Machine-learning estimates for materials that may not exist (not calculations)

## Zr$_{3}$Si [#223], Zr/Si site exchange, charge: 0
ML-r²SCAN results
formation energy of a close antisite pair: 1.5 eV

## cubic Gd$_{2}$Ti$_{2}$O$_{7}$(110)/orthorhombic CsPbBr$_{3}$(010) heterostructure
ML-r²SCAN+rVV10 with HSE06 band edges results
remark: 4f levels left out
VBM of Gd$_{2}$Ti$_{2}$O$_{7}$ relative to CsPbBr$_{3}$: -2.4 eV

## TlYIn$_{2}$Br$_{6}$ [#146]
ML-r²SCAN results
high-frequency dielectric constant ε$_{∞}$ (r2SCAN): 4.1

## Ra$_{6}$Ti$_{2}$TePb$_{3}$O$_{18}$ [#12], T/K = 300
ML-r²SCAN results
isotope-pure lattice thermal conductivity (LTC): 1.5 W/m·K

## junction between InGaP (31.25% In) and AlGaP (25% Al), pseudomorphic on AlP(001)
ML-HSE06+SOC results
remark: this method failed a lab check
VBM of In$_{0.3125}$Ga$_{0.6875}$P relative to Al$_{0.25}$Ga$_{0.75}$P: 0.3 eV

## amorphous Ti0.6Ta0.4O1.89N0.21 on 4H-SiC
ML-r²SCAN with hybrid band edges results
remark: a learned potential made the glass; this method failed a lab check
conduction band discontinuity (barrier for electrons): -0.3 eV

## Co3B2 [Pnma], (100) surface
ML-r²SCAN results
WF: 4.6 eV

## Nb$_{3}$Sn/Si(110) interface, with interfacial In
ML-r²SCAN results
specific interface energy γ$_{i}$: 0.5 J/m2

## Fr$_{2}$LaGdSe$_{4}$ [#14]
ML-r²SCAN results
high-frequency dielectric constant ε$_{∞}$ (r2SCAN): 5.1

## IrO$_{2}$/c-BN(001) interface
ML-r²SCAN results
specific interface energy γ$_{i}$: -1.8 J/m2

## K$_{2}$BaV$_{2}$(AsO$_{4}$)$_{4}$ [#12]
ML-r²SCAN+U results
modulus of rigidity: 31 GPa

## Ir(100)–single-layer MoSSe (S side down) interface
ML-r²SCAN+rVV10 with HSE06 band edges results
remark: this method failed a lab check
n-type Schottky barrier height: 0.8 eV